Task: estimate the ML-DFT (r2SCAN) result for the (110) MoTi$_2$Si$_2$ surface (P4/mbm).
Answer: work function Φ 4.1 eV

Q: What does ML-DFT (r2SCAN) give for the (10$\bar{1}$1) AlLa$_3$C surface (P6$_3$/mmc)?
A: The work function Φ is 2.6 eV.

Task: estimate the ML-DFT (r2SCAN) result for the (20$\bar{1}$) GaNi$_5$Ca$_6$ surface (P$\bar{1}$).
Answer: work function Φ 2.7 eV

Q: What does ML-DFT (r2SCAN) give for the (110) surface of SrMgAg4 (F-43m)?
A: The work function Φ is 3.5 eV.

Task: estimate the ML-DFT (r2SCAN) result for the (01$\bar{1}$2) In$_2$Zn$_2$N surface (R$\bar{3}$m).
Answer: work function Φ 4.0 eV

Task: estimate the ML-DFT (r2SCAN) result for the (103) Fe$_2$YSi$_2$ surface (I4/mmm).
Answer: work function Φ 4.0 eV

Task: estimate the ML-DFT (r2SCAN) result for the (001) surface of WCr3 (Cm).
Answer: work function Φ 4.4 eV

Q: What does ML-DFT (r2SCAN) give for the (100) RhTa surface (Cmmm)?
A: The work function Φ is 4.4 eV.

Q: What does ML-DFT (r2SCAN) give for the (001) W$_6$Ti$_2$Sc$_2$BaN$_{12}$ surface (P4/nmm)?
A: The work function Φ is 1.4 eV.

Task: estimate the ML-DFT (r2SCAN) result for the (010) Al$_4$Er$_3$Ac surface (Cm).
Answer: work function Φ 3.4 eV

Task: estimate the ML-DFT (r2SCAN) result for the (010) Ni$_3$Ga$_8$Sc$_{24}$C$_4$N surface (Ima2).
Answer: work function Φ 3.2 eV

Q: What does ML-DFT (r2SCAN) give for the (0001) surface of Ti2Fe9Co3Si12 (P-3m1)?
A: The work function Φ is 4.9 eV.